Estimated by a model fitted to DFT

{"formula": "Nb2Se(001) [C2/m] on a ThCl4(101) [I41/amd] substrate", "xc": "surrogate r²SCAN+rVV10", "remark": "this method failed a lab check: work of separation", "work of separation [J/m²]": 0.67}
{"formula": "MgAl2O4(100) [Fd-3m] on a Cs2S3(010) [Cmc21] substrate", "xc": "surrogate r²SCAN+rVV10", "work of separation [J/m²]": 0.84}